Machine-learning estimates, not calculations

Task: estimate the ML-estimated HSE06 result for a complex of substitutional Na on the Hf sublattice and a V_O vacancy in monoclinic HfO2.
Answer: binding energy with pair and constituents neutral 6.95 eV